Surrogate-model predictions

According to estimated r2SCAN+rVV10, CuMnAs(100) grown on Pd(100) has a work of separation of 3.63 J m⁻².

According to estimated r2SCAN+rVV10, Fd-3m LuIr2(110) on P4/mmm MnPd(110) has a work of separation of 3.83 J m⁻².

At the estimated r2SCAN+rVV10 level, Fd-3m ZrW2(111) on Pnnm CrB4(001) shows a work of separation of 5.64 J m⁻².

At the estimated r2SCAN+rVV10 level, P-62m Pd2Si(11-21) on C2/c Pd5B2(100) shows a work of separation of 2.97 J m⁻².

According to estimated r2SCAN+rVV10, Re(0001) grown on La2SiO5(010) (remark: this method failed a lab check: work of separation) has a work of separation of 1 J m⁻².

At the estimated r2SCAN+rVV10 level, AlF3(10-11) grown on SrCO3(100) shows a work of separation of 1.33 J m⁻².

According to estimated r2SCAN+rVV10, K3P(0001) grown on Mg2Sn(111) has a work of separation of 0.72 J m⁻².

According to estimated r2SCAN+rVV10, InSe(0001) [P-6m2] grown on RuSi(110) has a work of separation of 0.45 J m⁻².

According to estimated r2SCAN+rVV10, P63/mmc Ti2GaN(0001) on Cmcm Fe3Al2Si4(001) has a work of separation of 4.22 J m⁻².

According to estimated r2SCAN+rVV10, BaNiF6(10-10) grown on ScNbO4(010) has a work of separation of 0.78 J m⁻².

At the estimated r2SCAN+rVV10 level, Hf(0001) grown on CuAu3(100) shows a work of separation of 4.36 J m⁻².

According to estimated r2SCAN+rVV10, LaSe(100) grown on GeS(100) (remark: this method failed a lab check: work of separation) has a work of separation of 0.9 J m⁻².

According to estimated r2SCAN+rVV10, Ru(0001) grown on Ge(100) (remark: this method failed a lab check: work of separation) has a work of separation of 3 J m⁻².

According to estimated r2SCAN+rVV10, Fm-3m Fe3Si(100) on Pm-3m PbTiO3(100) (remark: this method failed a lab check: work of separation) has a work of separation of 3.13 J m⁻².

At the estimated r2SCAN+rVV10 level, Fm-3m Pt(111) on Im-3m K(111) shows a work of separation of 1.82 J m⁻².

According to estimated r2SCAN+rVV10, TiAl(101) grown on AgGaTe2(101) (remark: this method failed a lab check: work of separation) has a work of separation of 1.56 J m⁻².

At the estimated r2SCAN+rVV10 level, the Ag(001)–HfGeO4(112) interface (remark: this method failed a lab check: a work of adhesion's change between two substrates) shows a work of separation of 1.19 J m⁻².

At the estimated r2SCAN+rVV10 level, Fd-3m HfMo2(110) on Pm-3m HfIr3(110) shows a work of separation of 6.48 J m⁻².

According to estimated r2SCAN+rVV10, Sr(001) on Mo-ended Mo3Si(001) (A15 structure) (remark: this method has passed no lab check, and failed one on pairs that react) has a work of separation of 1.75 J m⁻².

According to estimated r2SCAN+rVV10, Zr5Te4(110) grown on CaPtO3(011) (remark: this method failed a lab check: work of separation) has a work of separation of 2.33 J m⁻².

According to estimated r2SCAN+rVV10, CdTe(111)B grown on KO(111) has a work of separation of 0.65 J m⁻².

According to estimated r2SCAN+rVV10, ScPt3(110) grown on Al(110) has a work of separation of 5.59 J m⁻².

At the estimated r2SCAN+rVV10 level, Fe3Si(100) grown on CsCl(100) (remark: this method failed a lab check: work of separation) shows a work of separation of 0.65 J m⁻².

According to estimated r2SCAN+rVV10, V(100) grown on CaTiO3(100) (remark: this method failed a lab check: work of separation) has a work of separation of 2.8 J m⁻².